Estimated by a model fitted to DFT

{"formula": "CaF2", "sg": "Fm-3m", "case": "nearest-neighbour configuration of an extra Cl atom between lattice sites and C on the F sublattice", "xc": "ML-estimated HSE06", "remark": "shallow levels aren't counted", "0/-1 charge-state transition energy above the VBM [eV]": 5.84}
{"formula": "α-SnO", "case": "Be on Sn's site next to La on Sn's site", "xc": "ML-predicted HSE06", "binding energy when E_F lies at the conduction band's bottom [eV]": 0.62}
{"formula": "monoclinic HfO2", "case": "one Cu atom in an interstitial position and a single Ti atom replacing Hf on neighbouring sites", "xc": "ML-HSE06", "pair binding energy at total charge +3 [eV]": 0.52}
{"formula": "quartz (SiO2)", "sg": "P3221", "case": "substitutional Ge on the Si site and a single Ba atom replacing Si side by side", "xc": "ML-estimated HSE06", "binding energy with the Fermi level at mid-gap [eV]": 0.09}